| Formula | Space group | Functional | Reflectance (450 nm) [%] |
|---|---|---|---|
| Al2Au5La | Immm | ML-r²SCAN | 55 |
| RhPtSr | Imma | ML-r²SCAN | 53 |
| Sc4CuC2S | P-6m2 | ML-r²SCAN | 47 |
| PdAg6Au | P4/mmm | ML-r²SCAN | 58 |
| Ni2Y | P6/mmm | ML-r²SCAN | 59 |
| ScPtGa2 | P4/n | ML-r²SCAN | 50 |
| Pt4Ta5Ti | P4/mmm | ML-r²SCAN | 52 |
| Ga3Hf | Cmcm | ML-r²SCAN | 60 |
| Sc3Zr3Ge2Te | P6mm | ML-r²SCAN | 43 |
| Ba2Pt6HAg | C2/m | ML-r²SCAN | 52 |
| RhIr2S6 | C2/m | ML-r²SCAN | 45 |
| Zn10Mn3Sc2 | C2/m | ML-r²SCAN | 53 |
| PtCoSb4 | P2_1/c | ML-r²SCAN | 60 |
| NiYBC | Cm | ML-r²SCAN | 44 |
| SnRh2BaP | Cmcm | ML-r²SCAN | 43 |
| Y3Zn3Sn2 | Cmcm | ML-r²SCAN | 44 |